{"compound": "C9H12O3S", "space_group": "P2_1", "method": "ML-DFT-HSE06", "electronic dielectric constant": 2.62}
{"compound": "BaHfAl4Te8 (barium hafnium aluminum telluride)", "space_group": "R-3", "method": "ML-HSEsol", "electronic dielectric constant": 7.52}
{"compound": "Pr2ZnNiO6", "space_group": "P21/c", "method": "ML-DFT-r2SCAN", "electronic dielectric constant": 7.60}
{"compound": "MoCl3", "space_group": "P63/mcm", "method": "ML-r2SCAN+U+rVV10 and HSE06", "electronic dielectric constant": 3.63}
{"compound": "Na21Si7PoS23", "space_group": "P-1", "method": "ML-HSE06, on the structure from r2SCAN", "high-frequency dielectric constant (HSE06)": 3.75}
{"compound": "SrWO4 (strontium tungsten oxide)", "space_group": "P4/nbm", "method": "ML-DFT-HSE06", "electronic dielectric constant": 3.31}
{"compound": "NaCs3P2O6F2", "space_group": "P-3m1", "method": "ML-DFT-HSE06", "electronic dielectric constant": 2.31}
{"compound": "CrTlP3NO12", "space_group": "P-1", "method": "ML-DFT-HSE06", "electronic dielectric constant": 3.30}
{"compound": "CrNaF4 (chromium sodium fluoride)", "space_group": "P-1", "method": "ML-DFT-HSE06", "electronic dielectric constant": 2.17}
{"compound": "BeZnAuO3 (beryllium zinc gold oxide)", "space_group": "C2/m", "method": "ML-DFT-r2SCAN", "high-frequency dielectric constant ε∞ (r2SCAN)": 6.41}
{"compound": "SrSnSe2 (strontium tin selenide)", "space_group": "Pmc2_1", "method": "ML-DFT-r2SCAN", "high-frequency dielectric constant ε∞ (r2SCAN)": 10.9}
{"compound": "Rb2CuSi2NiO7", "space_group": "P1", "method": "ML-r2SCAN+U and HSE06", "electronic dielectric constant": 2.68}
{"compound": "MgAc2Si2O7", "space_group": "P-42_1m", "method": "ML-DFT-r2SCAN", "high-frequency dielectric constant ε∞ (r2SCAN)": 3.31}
{"compound": "Mn2Sc3P2NO12", "space_group": "P-1", "method": "ML-DFT-HSE06", "electronic dielectric constant": 3.43}
{"compound": "ZnMgGe2O6", "space_group": "C2/c", "method": "ML-HSE06, on the structure from r2SCAN+U", "electronic dielectric constant": 3.26}
{"compound": "NaSc(TlH4)4", "space_group": "Cmcm", "method": "ML-DFT-HSE06", "electronic dielectric constant": 4.33}